Surrogate-model predictions

Q: What does estimated r²SCAN+rVV10 give for BaNbO3(110)/BiOBr(001) (remark: this method failed a lab check: work of separation)?
A: The work of separation per unit area is 0.73 J/m².

Task: estimate the estimated r²SCAN+rVV10 result for TiH2(101)/Nb5Si3(100).
Answer: work of separation per unit area 2.96 J/m²